orthorhombic Ti₂IrCo₅ (Pbam) | ML-r2SCAN meta-GGA | states at the Fermi level: 0.685 per eV per atom
triclinic C₉Rb₉N₃O₅ (P1̄) | ML-r2SCAN+rVV10 shifted to the HSE06 gap | onset of direct absorption at 10 per μm: 4.85 eV
triclinic Sb₂B₄O₅Cl₈ (P1) | ML-r2SCAN+rVV10 | volume: 20.7 Å³/atom
AlPd8P2 (Immm) | ML-r2SCAN meta-GGA | interband ε2 (2 eV): 19.6